Fe(110) on BaF2(110) (fluorite structure) by ML-r2SCAN+rVV10 (remark: this method failed a lab check) → work of separation 0.55 J/m²
Mg2OS3Zr (P-1) by ML-r2SCAN → estimated band gap 2.03 eV
Cr(110)/K-terminated KMgF3(001) by ML-r2SCAN+rVV10 with HSE06 band edges → electron barrier 4.28 eV
monolayer ZrSe3 on a PdBi2 electrode by ML-r2SCAN+rVV10 with HSE06 band edges (remark: this method failed a lab check) → electron barrier 0.41 eV
Ti(0001)/NiSi2(111) by ML-r2SCAN+rVV10 (remark: this method failed a lab check) → work of separation 4.05 J/m²
Pb2O3(100)/AlN(11-20) interface by ML-r2SCAN+rVV10 (remark: this method failed a lab check) → work of separation 1.42 J/m²
Cl6InSb(02-21) (P3), from the bulk band edges by ML-HSE06 → ionization energy 7.63 eV
ScFe2/ZnO(10-10) interface by ML-r2SCAN → interface energy -2.08 J/m²
SeNiP (Pnma), (210) surface by ML-r2SCAN → work function 5.06 eV
I3La3Na2S12Te4 (Cc) by ML-r2SCAN → estimated band gap 2.12 eV
FePd2Zn (P4/mmm) by ML-r2SCAN → phonon-limited resistivity at 300 K 7.5 μΩ cm
CoO2Sn (P3m1) by ML-r2SCAN+U → shear modulus 32.8 GPa